Machine-learning estimates, not calculations

compound; theory; remark; result
Fe2B(001)/ZrC(100) junction; surrogate r2SCAN+rVV10; -; work of separation per unit area 3.33 J m-2
Pd3P2S8(0001)/RbYS2(0001) junction; surrogate r2SCAN+rVV10; -; work of separation per unit area 0.31 J m-2
Ca2ZnN2(001)/BaSnF6(10-10) junction; surrogate r2SCAN+rVV10; -; work of separation per unit area 0.79 J m-2
Ti5Si3(10-10)/CrB(010) junction; surrogate r2SCAN+rVV10; -; work of separation per unit area 5.21 J m-2
NiAl(110) on TaN-ended Ta2N(11−21) (ε-Fe2N structure); surrogate r2SCAN+rVV10; this method has passed no lab check, and failed one on pairs that react; interface separation energy 3.42 J m-2
ScB2(0001)/VB2(10-11) junction; surrogate r2SCAN+rVV10; -; work of separation per unit area 4.36 J m-2
Na3OCl(110)/La2Hf2O7(110) junction; surrogate r2SCAN+rVV10; -; work of separation per unit area 0.91 J m-2
ScRh3(100)/VB2(10-12) junction; surrogate r2SCAN+rVV10; -; work of separation per unit area 5.19 J m-2
W(110) on CaMoO4(001); surrogate r2SCAN+rVV10; this method failed a lab check: a work of adhesion's change between two substrates; interface separation energy 1.63 J m-2
FeAl3Si2(110)/Mo3B2(110) junction; surrogate r2SCAN+rVV10; -; work of separation per unit area 4.41 J m-2
P42/mnm MoO2(100) on Fm-3m NaH(100); surrogate r2SCAN+rVV10; this method failed a lab check: work of separation; work of separation per unit area 0.71 J m-2
TaSi2(10-11)/In(001) junction; surrogate r2SCAN+rVV10; -; work of separation per unit area 1.71 J m-2
AuSn(0001)/CuAlTe2(110) junction; surrogate r2SCAN+rVV10; this method failed a lab check: work of separation; work of separation per unit area 1.02 J m-2
ZrC(100)/HfSi(210) junction; surrogate r2SCAN+rVV10; -; work of separation per unit area 2.12 J m-2
Pm-3m YPt3(110) on Pm-3m ScRh3(100); surrogate r2SCAN+rVV10; -; work of separation per unit area 4.4 J m-2
P6/mmm VB2(10-11) on Pm-3m YZn(110); surrogate r2SCAN+rVV10; -; work of separation per unit area 2.94 J m-2
MnBi(10-10)/β-Co(111) junction; surrogate r2SCAN+rVV10; -; work of separation per unit area 2.45 J m-2
cubic ZnS(100)/Cu3NbS4(110) junction; surrogate r2SCAN+rVV10; -; work of separation per unit area 0.75 J m-2
Pm-3m Ti3AlN(110) on P63/mmc Ru(0001); surrogate r2SCAN+rVV10; -; work of separation per unit area 5.12 J m-2
R-3m PtCoO2(0001) on Pm-3n Nb3Sn(100); surrogate r2SCAN+rVV10; -; work of separation per unit area 5.74 J m-2
Hf2Ge(112)/ZrTe(10-10) junction; surrogate r2SCAN+rVV10; -; work of separation per unit area 1.42 J m-2
Fd-3m Si(100) on I213 Hg3S2Cl2(100); surrogate r2SCAN+rVV10; -; work of separation per unit area 1.52 J m-2
YPO4(100)/RbDyO2(0001) junction; surrogate r2SCAN+rVV10; -; work of separation per unit area 0.36 J m-2
MgI2(0001)/KLaO2(10-14) junction; surrogate r2SCAN+rVV10; -; work of separation per unit area 0.26 J m-2